Provenance: each value below was estimated by a machine-learned model emulating the named method, and none was calculated or measured. Some random noise has been added.

Within the surrogate HSE06 approximation, the neutral binding energy (referenced to the two isolated neutral defects, positive if pairing is favoured) for the nearest-neighbour pair of the Ag adatom and an adsorbed Ti atom in monolayer MoS2 takes the value about 2.52 eV.
Surrogate HSE06 puts the defect binding energy (pair and separate parts all uncharged, positive means bound) for the nearest-neighbour configuration of In substituting for Ti and the C_Ti substitutional defect in TiO2 (I41/amd) at about 0.8 eV.
Here the association energy (energy released on pairing, with all species neutral) for the first-neighbour pair formed by a single O atom replacing Se and one As atom in place of a host Se atom in ZnSe (F-43m) is given by surrogate HSE06 as 0.5 eV.
Property: pair binding energy (neutral charge states, negative if unbound); system: a complex of the Au_i defect and the H_Sb substitutional defect at nearest-neighbour separation in zinc-blende GaSb; surrogate HSE06 value: 2.9 eV.
This section concerns the nearest-neighbour configuration of a substitutional Te atom and the Mn_i defect in C (Fd-3m), whose binding energy (separated minus paired, all defects neutral) in surrogate HSE06 is about 1.0 eV.
The short answer is that the surrogate HSE06 neutral binding energy (referenced to the two isolated neutral defects, positive if pairing is favoured) for a single Ge atom replacing B paired with the Sb_As substitutional defect at nearest-neighbour distance in BAs is about 0.4 eV.
Density functional theory with surrogate HSE06 puts the binding energy (neutral pair relative to its separate neutral parts, positive if bound) for the P_In substitutional defect and the In vacancy in adjacent positions in the In2O3 lattice at about 4.0 eV.
Using surrogate HSE06, we find that the pairing energy (isolated neutral defects minus neutral pair, positive if bound) for an added N atom on top of the layer and the Pt-on-Mo substitution on neighbouring sites in monolayer MoSe2 is 0.86 eV.
Result for the nearest-neighbour configuration of the Na_i defect and the Ta-on-Sc substitution in bixbyite Sc2O3 (remark: all defects neutral), surrogate HSE06 level, defect-pair binding energy: -0.6 eV.
Surrogate HSE06 pair binding energy (neutral charge states, negative if unbound) for the first-neighbour pair formed by Bi substituting for Mo and an added O atom on top of the layer in monolayer MoS2: about 1.1 eV.
Note on a pair of adjacent defects in CeO2 (Fm-3m) comprising one C atom in an interstitial position and a single P atom replacing O: binding energy (neutral pair relative to its separate neutral parts, positive if bound) with surrogate HSE06 is 1.7 eV.
In this work, the pair dissociation energy (energy needed to split the neutral pair into isolated neutral defects) for a single Ni interstitial and the Cl_P substitutional defect in adjacent positions in the GaP lattice at the surrogate HSE06 level is 0.77 eV.
The surrogate HSE06 association energy (energy released on pairing, with all species neutral) for the V_Mo defect and Sb substituting for Se in adjacent positions in the monolayer MoSe2 lattice is 1.37 eV.
